Estimates, from a fitted model

# ML-estimated bandgap [electron volts]; ML-estimated bulk modulus [gigapascals]
Ba0.88Sr0.12O, 4.14 76
NiDyO3, 0.40 185
ZnCa3Sb2O9, 4.35 148
Ge0.97Fe0.03O2, 4.33 104
AgBeAsS4, 2.22 39.5
Hf0.1Ti0.9S2, 0.79 45.7
PtBi2P3 (Fddd, No. 70), 0.09 82
SF2 (Pbcm), 4.39 10.4